crystal & symmetry & case & theory & remark & result \\
\hline
melt-quenched amorphous Zr42Al35Y23 & - & - & ML-r2SCAN & a learned potential made the glass & mean coordination 12.1 \\
La5Sc4S & Immm & - & ML-r²SCAN+rVV10 & - & hydrostatic bulk modulus 37 GPa \\
SrLaMgTaO6 & Pc & Mg vacancy, in the growth that favours it most & ML-r²SCAN with HSE06 band edges & further charges may be stable & formation energy with Fermi level at valence band top (charge 0) 4.53 eV \\
MnRuSn4 & I422 & - & ML-r2SCAN & - & Poisson ratio 0.235 \\
In32O47S & C2 & - & ML-r2SCAN & - & elastic constant (C33) 246 GPa \\
Mn4InCo3Ni4Ag3Rh & F-43m & - & ML-r2SCAN & - & interband ε2 (2 eV) 17.5 \\
Al4In2Bi4Mo2O11 & P3m1 & - & ML-r2SCAN & - & reflectance (450 nm) 38.2 % \\
intermetallic ThZn3 & Cmcm & - & ML-r2SCAN & - & resistivity times mean free path along best axis 15.4 ×10⁻¹⁶ Ω m² \\